Estimates from a network trained on simulations (not calculations)

When CaLa2O4 in C2/m is calculated with ML-r2SCAN and r2SCAN+rVV10, the low-frequency dielectric constant is 21.9.
We ran ML-r²SCAN on Ba8PtSi2O14 in C2 (remark: without LO-TO splitting) and found that its highest Γ-point phonon frequency is 913 cm^-1.
We ran ML-r2SCAN+rVV10 on the (110) surface of Mg2InO2(BO3) in Pbam and found that its specific surface energy is 1.39 J m-2.
We ran ML-HSE on a (131)-oriented surface of YTaSiO6 in Cmc21 (from the bulk band edges) and found that its valence band maximum below the vacuum level is 8.46 eV.
When Ba0.5Sr0.5HfO3/Ba0.5Sr0.5Zr0.75Sn0.25O3 on Ba0.5Sr0.5Zr0.75Sn0.25O3(001) is calculated with an ML model of a dielectric-dependent hybrid + SOC (remark: this method failed a lab check), the conduction band offset (Ba0.5Sr0.5Zr0.75Sn0.25O3 relative to Ba0.5Sr0.5HfO3) is -0.07 eV.
We ran ML-r2SCAN+rVV10 on WSSe monolayer (S side down)/Ti2CCl2 and found that its work per unit area to rigidly separate the interface is 0.29 J m-2.
When the (10-10) surface of Mg2Ni12P7 in P-6 is calculated with ML-BEEF-vdW, on RPBE's structures, the H adsorption energy (BEEF-vdW) is -0.43 eV.
We ran ML-r2SCAN+U on La2Mn9Te6Mo2O31 in I41/a (remark: without LO-TO splitting) and found that its highest Γ-point phonon frequency is 815 cm^-1.
When a (201)-oriented surface of Tl6Sb4Te34Mo30Ru in P2/m is calculated with ML-RPBE, the E_ads(O) from RPBE is 0.72 eV.
When a (010)-oriented surface of Ti4TaN5 in Immm is calculated with ML-r²SCAN, the specific surface energy is 1.45 J m-2.
When Ca3MoO6 in P21/c is calculated with ML-r²SCAN (remark: without LO-TO splitting), the highest Γ-point phonon frequency is 782 cm^-1.
We ran ML-r2SCAN+rVV10 with HSE06 band edges on GaSb(100) deposited on hexagonal MoS2(0001) and found that its valence band offset (GaSb relative to MoS2) is 1.19 eV.
We ran ML-r2SCAN+rVV10 with HSE06 band edges on a CrB(010)/CuBSe2(110) Schottky contact (remark: this method failed a lab check) and found that its Schottky barrier to the conduction band is 1.55 eV.
When the (001) surface of RbH2PO4·H2O in P21/c (from the bulk band edges) is calculated with ML-HSE, the valence band maximum below the vacuum level is 7.89 eV.
We ran ML-r²SCAN on FeCo7As8 in Cm and found that its estimated electronic band gap is 0.00 eV.
We ran ML-GGA-PBEsol on CoNi8 in I4/mmm and found that its electrical resistivity at 300 K is 2.10 micro-ohm cm.
When amorphous WAlGeOx (W:Al:Ge = 53:37:10) is calculated with ML-r2SCAN+rVV10 (remark: a learned potential made the glass), the ρ is 4.76 g cm⁻³.
When amorphous PZrYOx (P:Zr:Y = 61:29:10) is calculated with ML-r2SCAN+rVV10 (remark: a learned potential made the glass), the ρ is 3.48 g cm⁻³.
When the CaIn2P2(0001)/Te2O5(10-1) interface, coincidence cell 2 is calculated with ML-r2SCAN+rVV10 (remark: this method failed a lab check), the work of separation per unit area is 2.11 J m-2.
When amorphous Zn60Ge28Hf12 oxide is calculated with ML-r2SCAN+rVV10 (remark: a learned potential made the glass), the ρ is 5.82 g cm⁻³.
We ran ML-r²SCAN on Sr and K on each other's sites in KSr2BiO5 in Immm (charge: 0) and found that its formation energy of a pair of neighbouring anti-site defects is 0.73 eV.
We ran ML-r2SCAN+rVV10 on Im-3m Li(110) on P4/mmm FePt(001) (remark: this method failed a lab check) and found that its work of separation per unit area is 3.17 J m-2.
When a (212)-oriented surface of Sr2AgF6 in P-1 (from the bulk band edges) is calculated with ML-HSE, the valence band maximum below the vacuum level is 8.11 eV.
We ran ML-r²SCAN on Sc4Pd2ZnAl in R-3m and found that its estimated electronic band gap is 0.00 eV.
When In0.5Al0.1875Ga0.3125As/Al0.5625In0.4375As grown on InP(001) is calculated with ML-HSE06 + SOC (remark: this method failed a lab check), the valence band offset (In0.5Al0.1875Ga0.3125As relative to In0.4375Al0.5625As) is 0.19 eV.
When a-Ti0.9Sc0.1O1.95/MoS2 monolayer is calculated with ML-r2SCAN with hybrid band edges (remark: a learned potential made the glass; this method failed a lab check), the conduction band offset (Ti0.9Sc0.1O1.95 relative to MoS2) is 0.54 eV.
When the Cu(P) alloy at 650 K is calculated with ML-r²SCAN, the GB segregation free energy is -0.85 eV.
When CsK(BF4)2 in R-3m is calculated with ML-r²SCAN, the low-frequency dielectric constant is 4.74.
We ran ML-r²SCAN on Cs3RbCd2Sn2 in Pm and found that its hole effective mass mp* is 1.61 m0.
When Pb3VO6 in R-3 is calculated with ML-HSE, the estimated electronic band gap is 1.69 eV.
When a (20-21)-oriented surface of ZrPt3 in P63/mmc is calculated with ML-r2SCAN+rVV10, the specific surface energy is 2.53 J m-2.
We ran ML-DD-RSH-CAM with spin-orbit coupling on Mn3CrO6 in P-31m and found that its estimated electronic band gap is 2.38 eV.